Estimates for ideal, clean interfaces

TlSbTe<sub>2</sub> (0001)/AgGaTe<sub>2</sub> (101) interface
functional: surrogate r²SCAN+rVV10
ideal work of separation: 0.4 J m-2

PtSe<sub>2</sub> (0001)/TaNi<sub>2</sub> (110) interface
functional: surrogate r²SCAN+rVV10
ideal work of separation: 1.9 J m-2